# Machine-learning estimates for real and hypothetical materials (not first-principles results)

According to ML-r2SCAN+U, Sr10Sc2TiCo3O20 (10-1) in Cm, no. 8 has an ionization potential of 3.6 eV.
According to ML-r2SCAN meta-GGA, La3CuSnS7 in P63, no. 173 (at 300 K) has an isotopically pure lattice thermal conductivity of 1.7 W/(m K).
At the ML-HSE06 hybrid DFT level, C8H7KO2Se in P21/c, no. 14 shows an estimated band gap of 3.6 eV.
At the ML-r2SCAN meta-GGA level, a film of Os3Ti on a-SiO2 (remark: a learned potential made the glass; this method failed a lab check) shows an effective work function of 4.2 eV.